Estimates for ideal, clean interfaces

Crystal  Method  Remark  Work of separation [J/m²]
WS2(0001) covered by CaGa4O7(100)  ML-predicted r²SCAN+rVV10  -  0.46
HfSiO4(100) covered by Ba2ZnN2(101)  ML-predicted r²SCAN+rVV10  -  0.52
KO(111) covered by Si2N2O(110)  ML-predicted r²SCAN+rVV10  -  1.13
Im-3m Cs(100) on Fm-3m NaCl(100)  ML-predicted r²SCAN+rVV10  this method failed a lab check: work of separation  0.16